Surrogate-model predictions for real and hypothetical materials.

[ML-r²SCAN] Ir1 Si2 Sr2 (C2/m): reflectance (450 nm) = 39.6 %
[ML-r²SCAN] Ba1 Pt4 Zn3 (P-3m1): unscreened plasma energy of free electrons = 4.75 eV
[ML-r2SCAN with HSE06 band edges] Ca7 Mn1 S9 Zn1 (R3), zinc-site vacancy (V_Zn), in the growth that favours it most (remark: further charges may be stable): formation energy with Fermi level at valence band top (charge 0) = 1.73 eV
[ML-r2SCAN+rVV10] Ba6 Br3 Te2 V1 (C2/m): spin polarisation of current = -1 %